Estimated by a model fitted to DFT

monoclinic HfO2, Mn on Hf's site next to interstitial N
functional: estimated HSE06
remark: shallow levels aren't counted
transition level above valence band (+4/+2): 0.48 eV

theta-Al2O3, single Ge atom replacing Al directly beside a single Hf atom replacing Al
functional: ML-estimated HSE06
complex binding energy for total charge +2: -0.5 eV

3C-SiC, defect pair of a F interstitial and vanadium replacing C
functional: surrogate HSE06
binding energy (positive if they attract) (Fermi level at the valence band's top): 0.73 eV

diamond cubic Si (Fd-3m), first-neighbour pair formed by substitutional Bi on the Si site and the Pd-on-Si substitution
functional: surrogate HSE06
remark: shallow levels aren't counted
ε(0/-1) − E_V: 0.88 eV